Task: estimate the ML-DFT (r2SCAN) result for a neutral missing indium atom in CaFe2In3 (Cmcm) (In-rich growth conditions).
Answer: formation energy 1.37 eV

Task: estimate the ML-DFT (r2SCAN) result for the (110) AlAs2CrO8 surface (Cmm2).
Answer: surface energy σ 1.19 J/m2

Q: What does ML-DD-RSH-CAM give for a missing oxygen atom in Ba2KO6Re (P21/c) (remark: further charges may be stable)?
A: The trap level E_t − E_v (+1/0) is 4.48 eV.

Task: estimate the ML-r²SCAN+rVV10 result for single-layer BiOCl supported on Y(0001).
Answer: unrelaxed work of separation W_sep 4.95 J/m2